Machine-learned estimates follow: all values approximate what the named method would give, and none is a calculation or measurement. Some random noise has been added.

ML-r2SCAN segregation energy (negative when the best interface site is more stable than a site inside the semiconductor) for CaGe (CrB type) on Si(110) with substitutional Se on the Si site at the interface (remark: an idealized interface): -2.2 eV.
What does ML-r2SCAN give for the work of separation after relaxation of W(110) on fluorite-type CaF2(111) with Cl at 2.6 atoms per nm² where the two meet (remark: not checked against measurements)? 0.0 J/m2.
Applied to a pair of adjacent defects in SiGe, ordered as zinc blende (the real alloy is random) comprising a single Pd atom replacing Ge and substitutional Ag on the Ge site, ML-HSE06 gives the neutral-state binding energy as 0.32 eV.
In the ML-r2SCAN description of interstitial Na at an interface site in the ScSb/Si(001) stack (remark: an idealized interface), the interface segregation energy is -1.36 eV.
For HfNi2Si2 (relaxed from COD 1539240) on Si(001) with one vanadium atom in an interstitial position at the interface (remark: an idealized interface), the best-site segregation energy (interface minus semiconductor interior) at the ML-r2SCAN level of theory is -1.4 eV.
Turning to an interface between Zr5Pb3 (relaxed from COD 1522609) and Si(001) containing substitutional As (remark: an idealized interface), the ML-r2SCAN segregation energy (negative when the best interface site is more stable than a site inside the semiconductor) amounts to about -1.3 eV.
Estimated relaxed separation energy per unit area for Al(111) in contact with MoSi2(001) (molybdenum disilicide structure) across an interface containing Cl at a dose of 4.9e14 cm^-2 (remark: not checked against measurements) (ML-r2SCAN): 0.1 J/m².
When a defect pair in wurtzite AlN with substitutional C on the Al site next to an interstitial S atom (remark: all defects neutral) is treated with ML-HSE06, the binding energy is about 5.1 eV.
In the ML-r2SCAN+rVV10 description of Zn(0001)/SrMoO4(001) (scheelite structure) with 3.4e14 C atoms per square centimetre between film and substrate (remark: this method failed a lab check: a work of adhesion's change between two substrates), the interfacial work of separation (both surfaces relaxed, impurity retained by the one that binds it more strongly) is about 0.3 J/m².
Applied to a substitutional Li atom and Si occupying one Ge site side by side in germanium, ML-HSE06 gives the defect-pair binding energy (all species neutral, positive for attraction) as 0.30 eV.
Using ML-HSE06, we find that the defect-defect binding energy for an extra Pt atom between lattice sites in the first coordination shell of N at a site normally held by C in 4H-SiC (remark: all defects neutral) is about 2.32 eV.
Applied to the As monovacancy in the first coordination shell of the Sb_B substitutional defect in zinc-blende BAs, ML-HSE06 gives the binding energy (drop in energy from two distant neutral defects to one neutral pair) as about 5.13 eV.
For an interface holding C at 3.7 atoms per nm² between Pt(111) and lithium niobate-type LiNbO3(11-20) (remark: this method failed a lab check: a work of adhesion's change between two substrates), the impurity-modified work of separation expected from ML-r2SCAN+rVV10 is 1.0 J/m².
The short answer is that the ML-r2SCAN+rVV10 relaxed separation work (lower of the values for leaving the impurity on the film or on the substrate) for the interface between Cu(111) and rutile-type IrO2(101) containing 0.33 ML of Cl (remark: this method has passed no lab check, and failed one on pairs that react) is 1.0 J/m².
Going by ML-HSE06, the defect-pair binding energy for a pair of adjacent defects in wurtzite BeO comprising the Se-on-O substitution and a single O vacancy (remark: all defects neutral) should be about 0.8 eV.
Modelling S occupying one Ge site placed at the MoSi2-on-Ge(001) interface (remark: an idealized interface) with ML-r2SCAN, one finds that the interface segregation energy is about -2.6 eV.
The entry for an extra Na atom between lattice sites added to a vacant site bordered by two S in substitutional positions in germanium records the ML-HSE06 trap binding energy (last interstitial only, all species neutral, positive if trapped) as 2.26 eV.
For the La(111)/MnP-type PdSi(011) boundary decorated with P at 8.5 atoms per nm² (remark: this method has passed no lab check, and failed one on pairs that react), ML-r2SCAN+rVV10 gives the work of adhesion (energy per area to part the interface into relaxed surfaces, leaving the impurity where the energy is lower) as 1.83 J/m2.
